Machine-learning estimates for possibly hypothetical materials:

Formula & Space group & Functional & Density [g/cc] \\
\hline
Ca$_5$Zn$_7$Cu$_3$As$_3$Pt$_4$ & P3m1 & ML-r²SCAN & 7.5 \\